Machine-learning estimates, not calculations

{"formula": "baddeleyite-type HfO2", "case": "Ag-on-Hf substitution and the Mo-on-Hf substitution side by side", "xc": "estimated HSE06", "remark": "shallow levels aren't counted", "ε(-2/-3) − E_V [eV]": 3.98}
{"formula": "diamond cubic Si", "sg": "Fd-3m", "case": "complex of interstitial iron and interstitial oxygen", "xc": "surrogate HSE06", "remark": "shallow levels aren't counted", "transition level above valence band (+1/0) [eV]": 0.75}
{"formula": "low quartz (silicon dioxide)", "case": "defect pair of vanadium in an interstitial position and Ga incorporated on the Si sublattice", "xc": "ML-estimated hybrid DFT (HSE06)", "remark": "shallow levels aren't counted", "trap level Et − Ev (2+/+) [eV]": 0.12}
{"formula": "cubic diamond (carbon)", "case": "vanadium at an interstitial site neighboring a vacancy", "xc": "ML-estimated HSE06", "remark": "shallow levels aren't counted", "transition level above valence band (0/-1) [eV]": 3.42}
{"formula": "4H-SiC", "sg": "P63mc", "case": "Ti_Si substitutional defect as a nearest neighbour of Cl substituting for C", "xc": "estimated HSE06", "remark": "shallow levels aren't counted", "transition level above valence band (+1/0) [eV]": 2.64}
{"formula": "wurtzite GaN", "case": "1NN complex of the La-on-Ga substitution with an extra F atom between lattice sites", "xc": "ML-estimated HSE06", "remark": "shallow levels aren't counted", "+2/+1 level, VBM-referenced [eV]": 0.05}
{"formula": "monoclinic ZrO2", "case": "K interstitial and one Cl atom in an interstitial position side by side", "xc": "surrogate HSE06", "remark": "shallow levels aren't counted", "position of the +3/+2 level above the VBM [eV]": 0.29}
{"formula": "rutile SnO2", "case": "nearest-neighbor pair of a Cu interstitial and N in place of one O atom", "xc": "surrogate HSE06", "remark": "shallow levels aren't counted", "transition level for +2/+1 relative to the VBM [eV]": 1.29}
{"formula": "wurtzite AlN", "case": "Cr at an interstitial site with Be on the Al sublattice as its nearest neighbour", "xc": "estimated HSE06", "remark": "shallow levels aren't counted", "location of ε(+2/+1) above the valence band edge [eV]": 0.95}